Wherever a method is named below, the value is a machine-learned estimate of what it would give, not a calculation or measurement. Some random noise has been added.

For Ba on B's site next to interstitial Cr in h-BN (P63/mmc), ML-HSE06 gives the association energy (neutral pair from neutral constituents, positive if bound) as 5.3 eV.
With exchange and correlation described by ML-HSE06, the complex binding energy for neutral defects (isolated defects minus complex) for the complex formed by Ta on the Al site and Cl on the O site in rhombohedral perovskite LaAlO3 is -0.9 eV.
We report the ML-HSE06 binding energy (positive if they attract) (between neutral defects) for Ta in an interstitial position paired with C in an interstitial position (Taᵢ–Cᵢ) in C-type yttrium oxide as 4.1 eV.
In the ML-HSE06 description of the complex formed by a Cr interstitial and a B interstitial in 2H-WSe2, the binding energy (positive if they attract) (between neutral defects) is about 1.09 eV.
For interstitial Co next to interstitial Mn in rutile SnO2 (P42/mnm), the binding energy (positive if they attract) (between neutral defects) at the ML-HSE06 level of theory is about -0.58 eV.
The ML-HSE06 functional places the binding energy (positive if they attract) (between neutral defects) for an interstitial Ag atom neighboring an interstitial B atom in hexagonal La₂O₃ at 1.99 eV.
The ML-HSE06 prediction for the E_bind for neutral pair from neutral constituents (isolated defects minus complex) of a complex of a substitutional silicon impurity at the boron site and a scandium interstitial (Si_{B}–Sc_{i}) in cubic BAs (F-43m) is about 0.1 eV.
Estimated pair binding energy (neutral charge states, negative if unbound) for Ni occupying one W site and an added Zr atom on top of the layer in adjacent positions in the single-layer WSe2 lattice (ML-HSE06): 4.7 eV.
What does ML-HSE06 give for the binding energy (positive if they attract) (between neutral defects) of a defect pair of interstitial aluminum and interstitial gold in monoclinic ZrO2 (P2_1/c)? 2.2 eV.
For reference, the ML-HSE06 binding energy Eb (neutral defects, > 0 is attractive) for the Mn_i-Ni_Al associate in θ-Al2O3 (C2/m) is 3.5 eV.
In ML-HSE06, the Eb (positive if bound) for neutral pair from neutral constituents associated with substitutional molybdenum on the zinc site paired with an interstitial sulfur atom in zinc telluride (ZnTe) is about 3.2 eV.
